Estimates, from a fitted model

# ML-estimated band gap [electron volts]; ML-estimated modulus of elasticity [gigapascals]; ML-estimated static dielectric constant
Bi5PSe3O13, 3.16 62 28.1
BaHgSiS4 (space group Ama2), 3.39 45.6 11.7
Cs2AgLaBr5.18I0.82, 4.02 20.5 8.9
In0.54Ga0.46As, 0.75 86 14.2
Nb2Fe2O7 (space group Fd-3m), 1.52 163 26.2
CsGaSe2.99S0.01, 2.08 23.0 8.6
SbBrO, 2.99 36.8 29.3
SnSAs (space group Pnna), 0.99 53 26.3
Gd0.09Eu0.91H2NO5, 3.48 57 8.3
Sm0.92Ho0.08TmS3, 2.16 92 19.3
Er0.75Dy1.25Sn2Se7, 1.04 60 20.1
Ba8P3Zn3S18 (space group P-6), 3.36 53 10.6
MgFeSi2Hg3O9, 2.73 100 9.9
Sr4HfZr2.96Ta0.04O12, 5.30 220 34.3
Li4SnTe3, 1.28 32.1 16.8
Tl0.94K0.06V1.79Se3, 0.39 57 22.6
ZnAl2O3.8S0.2, 6.08 256 8.4
K2CaGeSe4, 2.70 29.8 9.7
Tb2ClCSe3, 1.96 55 13.8
RbCdI3, 3.06 18.3 8.8
RbSm2CuS3.84O0.16, 1.89 73 12.9
Mn(AsSe2)2, 1.12 34.6 18.2
Yb1.96Bi0.04CdSe4, 1.79 51 12.8
Pd0.92Pt0.08S (space group P42/m), 0.95 92 16.8